Surrogate-model predictions

A15 Nb$_{3}$Au(100)/orthorhombic InGaN$_{2}$(010) [wurtzite (10-10)] interface
functional: estimated r2SCAN+rVV10
remark: this method failed a lab check: work of separation
work of separation: 3.57 J/m²

tetragonal TaMoN(001)/kagome CoSn(10-10) interface
functional: estimated r2SCAN+rVV10
work of separation: 1.9 J/m²

Pt(001) on top of Ti-ended Ti$_{5}$Si$_{3}$(10−11) (Mn5Si3 type)
functional: estimated r2SCAN+rVV10
remark: this method has passed no lab check, and failed one on pairs that react
work of separation: 5.72 J/m²

P4/mmm CoPt(101) on Im-3m W(111)
functional: estimated r2SCAN+rVV10
work of separation: 4.73 J/m²

Fd-3m ZrMo2(110) on Pnma CaTiO3(100)
functional: estimated r2SCAN+rVV10
remark: this method failed a lab check: work of separation
work of separation: 2.86 J/m²

cubic Nb$_{3}$Pt(110)/tetragonal Nb$_{5}$Ge$_{3}$(110) interface
functional: estimated r2SCAN+rVV10
work of separation: 4.75 J/m²

orthorhombic BeSiN$_{2}$(100)/monoclinic Nb$_{2}$O$_{5}$(100) interface
functional: estimated r2SCAN+rVV10
work of separation: 2.48 J/m²

orthorhombic NiGe(011)/cubic NiAl(111) interface
functional: estimated r2SCAN+rVV10
work of separation: 2.87 J/m²

cubic Co$_{2}$MnSi(111)/monoclinic PbTi$_{3}$O$_{7}$(001) interface
functional: estimated r2SCAN+rVV10
remark: this method failed a lab check: work of separation
work of separation: 2.26 J/m²

rhombohedral Al$_{6}$Ge$_{5}$(10-11)/orthorhombic SrZnO$_{2}$(100) interface
functional: estimated r2SCAN+rVV10
work of separation: 1.19 J/m²

cubic LaMg(100)/cubic InAs(110) interface
functional: estimated r2SCAN+rVV10
remark: this method failed a lab check: work of separation
work of separation: 1.98 J/m²

Rh(111) on top of Ta-ended TaB$_{2}$(0001) (aluminium diboride type)
functional: estimated r2SCAN+rVV10
remark: this method has passed no lab check, and failed one on pairs that react
work of separation: 6.21 J/m²

cubic Fe(110)/cubic TiRu(110) interface
functional: estimated r2SCAN+rVV10
work of separation: 4.63 J/m²

kesterite Cu$_{2}$ZnGeTe$_{4}$(001)/chalcopyrite MgGeP$_{2}$(001) interface
functional: estimated r2SCAN+rVV10
work of separation: 1.12 J/m²

Sr(001) on top of TaN(110) (rock salt structure)
functional: estimated r2SCAN+rVV10
remark: this method has passed no lab check, and failed one on pairs that react
work of separation: 2.48 J/m²

face-centered cubic Ni(100)/tetragonal CaHCl(001) interface
functional: estimated r2SCAN+rVV10
remark: this method failed a lab check: work of separation
work of separation: 0.49 J/m²

antifluorite Ir$_{2}$P(110)/orthorhombic ScAlN$_{2}$(010) [wurtzite (10-10)] interface
functional: estimated r2SCAN+rVV10
remark: this method failed a lab check: work of separation
work of separation: 2.44 J/m²

hexagonal ZrNi$_{3}$(10-11)/wurtz-kesterite Ag$_{2}$ZnSiS$_{4}$(010) interface
functional: estimated r2SCAN+rVV10
remark: this method failed a lab check: work of separation
work of separation: 2.22 J/m²

cubic CoSi(100)/CsCl-type SmRh(100) interface
functional: estimated r2SCAN+rVV10
work of separation: 3.89 J/m²

tetragonal MnIr(112)/ferroelectric orthorhombic HfO$_{2}$(100) interface
functional: estimated r2SCAN+rVV10
remark: this method failed a lab check: work of separation
work of separation: 1.79 J/m²

orthorhombic ZrGe$_{2}$(010)/tetragonal MnO$_{2}$(100) interface
functional: estimated r2SCAN+rVV10
remark: this method failed a lab check: work of separation
work of separation: 3.02 J/m²

cubic InAs(110)/tetragonal CdSnAs$_{2}$(101) interface
functional: estimated r2SCAN+rVV10
work of separation: 0.73 J/m²

RuAl(110) on top of B-ended ReB$_{2}$(0001) (rhenium diboride type)
functional: estimated r2SCAN+rVV10
remark: this method has passed no lab check, and failed one on pairs that react
work of separation: 3.74 J/m²

P63/mmc Hf(10-10) on C2/m MgV2O6(10-1)
functional: estimated r2SCAN+rVV10
remark: this method failed a lab check: work of separation
work of separation: 4.21 J/m²